Values estimated by a neural network for known or invented materials

compound  symmetry  case  method  remark  ε(0/-) − E_v [eV]
SiBPN4  R3, #146  Si vacancy  ML-r2SCAN with HSE06 band edges  further charges may be stable  1.92
Rb2Cd5As4  Cmcm, #63  As vacancy  ML-r2SCAN with HSE06 band edges  further charges may be stable  0.59
AlP  F-43m, #216  Ti replacing Al  ML-r2SCAN with HSE06 band edges  further charges may be stable  2.23
Cs2Sn(NH2)6  R-3  Cs vacancy  ML-HSE06 hybrid DFT  further charges may be stable  0.95
fresnoite (Ba2TiSi2O8)  -  Al replacing Si  ML-r2SCAN with HSE06 band edges  further charges may be stable  1.45
MgS  R3m  P on S's site  ML-HSE06 hybrid DFT  further charges may be stable  2.01
PNF2  Cmc21, #36  Si replacing N  ML-r2SCAN+rVV10 with HSE06 band edges  further charges may be stable  4.00
TiSn2O6  C2/c, #15  Cr replacing Sn  ML-r2SCAN with HSE06 band edges  further charges may be stable  2.80
HgZnSeS  R3m, #160  Zn vacancy  ML-DD-RSH-CAM  further charges may be stable  0.45
BaPdTeO6  P312  Se on O's site  ML-DD-RSH-CAM  further charges may be stable  3.95
Ca2GeO4  I4/mmm, #139  Al replacing Ge  ML-r2SCAN with HSE06 band edges  further charges may be stable  0.97
Zr2SeS3  C2/m, #12  N replacing Se  ML-HSE06 hybrid DFT  further charges may be stable  0.00
Hg3O(AsO4)  P21/c, #14  C replacing As  ML-HSE06 hybrid DFT  further charges may be stable  0.66
V2InMoO6F7  C2/m, #12  O vacancy  ML-r2SCAN with HSE06 band edges  further charges may be stable  3.82
Eu4Si2O7F2  P21/c, #14  Al replacing Si  ML-r2SCAN with HSE06 band edges  further charges may be stable  0.86
Cu2HfTe3  C2/m, #12  interstitial H  ML-DD-RSH-CAM  further charges may be stable  0.14
benitoite-type KMgP3O9  -  Li replacing Mg  ML-HSE06 hybrid DFT  further charges may be stable  0.73
La2ScInO6  P21/c, #14  La-on-Sc antisite defect  ML-HSE06 hybrid DFT  further charges may be stable  5.25
Y2O3  Pnma, #62  Ga replacing Y  ML-r2SCAN with HSE06 band edges  further charges may be stable  3.79
K2Na2BeP2  C2/m, #12  P vacancy  ML-DD-RSH-CAM  further charges may be stable  3.04
BeZnSi2As4  I-4, #82  C replacing As  ML-r2SCAN with HSE06 band edges  further charges may be stable  0.04
GaSbSe  Pm, #6  Sb vacancy  ML-r2SCAN+rVV10 with HSE06 band edges  further charges may be stable  0.62
RaAgSb  P63/mmc  interstitial H  ML-DD-RSH-CAM  further charges may be stable  0.03
Ge3O4  P42/mbc  N on O's site  ML-r2SCAN with HSE06 band edges  further charges may be stable  0.72
Ca4Sb2O  I4/mmm, #139  Pd replacing Ca  ML-HSE06 hybrid DFT  further charges may be stable  0.28
Zn3O(SO4)2  P21/m, #11  C replacing O  ML-DD-RSH-CAM  further charges may be stable  5.68
As2Se3  P21/c, #14  Si replacing As  ML-r2SCAN+rVV10 with HSE06 band edges  further charges may be stable  1.05
CaGa2S4  Fddd, #70  Li replacing Ca  ML-DD-RSH-CAM  further charges may be stable  0.66
Y3Mo4O16F  P-1  F on O's site  ML-r2SCAN with HSE06 band edges  further charges may be stable  4.86
Ga2GeO4F2  P-4, #81  F-on-O antisite defect  ML-r2SCAN with HSE06 band edges  further charges may be stable  4.49
Zn3Tl2Se6  R3, #146  Tl vacancy  ML-r2SCAN+rVV10 with HSE06 band edges  further charges may be stable  0.53
MgGeO3  Pbca  Fe on Ge's site  ML-DD-RSH-CAM  further charges may be stable  3.33